Output of a DFT surrogate for real and hypothetical materials (not first-principles results)

Within ML-r2SCAN+rVV10 with HSE06 band edges, P-4m2 CdZnTe2(112) [zincblende (110)] on R-3m CuGaO2(01-12) is found to have a ΔEv (CdZnTe₂ relative to CuGaO₂) of 0.79 eV.